Estimates for ideal, clean interfaces

formula & method & remark & result \\
\hline
LaMg3 (100) on top of SrTl (100) & ML-r2SCAN+rVV10 & - & work per unit area to separate the interface into two free surfaces 1.81 J/m2 \\
FeNi3 (100) on top of VH2 (111) & ML-r2SCAN+rVV10 & - & work per unit area to separate the interface into two free surfaces 4.38 J/m2 \\
SrSnO3 (001) on top of NbFeSb (110) & ML-r2SCAN+rVV10 & - & work per unit area to separate the interface into two free surfaces 2.53 J/m2 \\
Fd-3m LaRu2(111) on Fm-3m Rh(110) & ML-r2SCAN+rVV10 & - & work per unit area to separate the interface into two free surfaces 3.73 J/m2 \\
ZrPtGe (001) on top of Cu (100) & ML-r2SCAN+rVV10 & - & work per unit area to separate the interface into two free surfaces 3.32 J/m2 \\
LaYO3 (001) on top of AlInAs2 (112) [zincblende (110)] & ML-r2SCAN+rVV10 & - & work per unit area to separate the interface into two free surfaces 1.52 J/m2 \\
SrTiN2 (001) on top of TlCl (100) & ML-r2SCAN+rVV10 & - & work per unit area to separate the interface into two free surfaces 0.47 J/m2 \\
Imma MgB7(011) on C2/m SrBi2O4(100) & ML-r2SCAN+rVV10 & - & work per unit area to separate the interface into two free surfaces 0.87 J/m2 \\
NiAl (110)/scheelite-structured LiYF4 (101) & ML-r2SCAN+rVV10 & this method failed a lab check: a work of adhesion's change between two substrates & reversible work per unit area to separate the interface into two free surfaces 0.47 J/m2 \\
CuAu3 (111) on top of hexagonal NbN (10-11) & ML-r2SCAN+rVV10 & - & work per unit area to separate the interface into two free surfaces 3.33 J/m2 \\
Ta (110) on top of Sb (01-15) & ML-r2SCAN+rVV10 & - & work per unit area to separate the interface into two free surfaces 2.63 J/m2 \\
Y3Ge5 (011) on top of TiAl (101) & ML-r2SCAN+rVV10 & - & work per unit area to separate the interface into two free surfaces 2.55 J/m2 \\
MnPd (110) on top of ZnCl2 (100) & ML-r2SCAN+rVV10 & this method failed a lab check: work of separation & work per unit area to separate the interface into two free surfaces 1.02 J/m2 \\
Ir3Ge7 (110) on top of KNdS2 (0001) & ML-r2SCAN+rVV10 & this method failed a lab check: work of separation & work per unit area to separate the interface into two free surfaces 0.44 J/m2 \\
Pnma LaAsTe(001) on P63mc ZnS(10-10) & ML-r2SCAN+rVV10 & - & work per unit area to separate the interface into two free surfaces 0.73 J/m2 \\
FePt (001) on top of Hf5Ge3 (10-11) & ML-r2SCAN+rVV10 & - & work per unit area to separate the interface into two free surfaces 4.31 J/m2 \\
VRh3 (111) on top of SrTiO3 (100) & ML-r2SCAN+rVV10 & this method failed a lab check: work of separation & work per unit area to separate the interface into two free surfaces 1.91 J/m2 \\
Mo3Te4 (11-20) on top of MoP2 (111) & ML-r2SCAN+rVV10 & - & work per unit area to separate the interface into two free surfaces 0.86 J/m2 \\
MgPd (110) on top of TbAs (100) & ML-r2SCAN+rVV10 & - & work per unit area to separate the interface into two free surfaces 1.5 J/m2 \\
tetragonal YSi2 (001) on top of Rb2CaH4 (001) & ML-r2SCAN+rVV10 & this method failed a lab check: work of separation & work per unit area to separate the interface into two free surfaces 0.36 J/m2 \\
P63/mmc Cr2AlC(0001) on Pm-3m Ni3Si(100) & ML-r2SCAN+rVV10 & - & work per unit area to separate the interface into two free surfaces 5.7 J/m2 \\
Nb3Te (111) on top of Cd2GeAs4 (100) & ML-r2SCAN+rVV10 & this method failed a lab check: work of separation & work per unit area to separate the interface into two free surfaces 2.82 J/m2 \\
Pd (111) on top of ScTaO4 (110) & ML-r2SCAN+rVV10 & this method failed a lab check: work of separation & work per unit area to separate the interface into two free surfaces 1.17 J/m2 \\
I4/mmm TiAl3(112) on Pnma Sb2Se3(100) & ML-r2SCAN+rVV10 & this method failed a lab check: work of separation & work per unit area to separate the interface into two free surfaces 1.27 J/m2 \\
Cmcm HfGe2(010) on Fd-3m YRh2(111) & ML-r2SCAN+rVV10 & - & work per unit area to separate the interface into two free surfaces 3.34 J/m2 \\
RuSi (110) on top of BeTe (110) & ML-r2SCAN+rVV10 & - & work per unit area to separate the interface into two free surfaces 1.29 J/m2 \\
Nb2GaC (10-10) on top of α-W (110) & ML-r2SCAN+rVV10 & - & work per unit area to separate the interface into two free surfaces 2.93 J/m2 \\
Zr2InN (0001) on top of ZrRu (110) & ML-r2SCAN+rVV10 & - & work per unit area to separate the interface into two free surfaces 3.87 J/m2 \\
NbIr3 (110) on top of AlInP2 (100) [zincblende (110)] & ML-r2SCAN+rVV10 & this method failed a lab check: work of separation & work per unit area to separate the interface into two free surfaces 4 J/m2 \\
PtO2 (010) on top of Pb2O3 (100) & ML-r2SCAN+rVV10 & - & work per unit area to separate the interface into two free surfaces 1.39 J/m2 \\
I4/mcm CoSn2(100) on P6/mmm ScB2(0001) & ML-r2SCAN+rVV10 & - & work per unit area to separate the interface into two free surfaces 2.47 J/m2 \\
Au (111) on top of ScNbO4 (110) & ML-r2SCAN+rVV10 & this method failed a lab check: work of separation & work per unit area to separate the interface into two free surfaces 0.62 J/m2 \\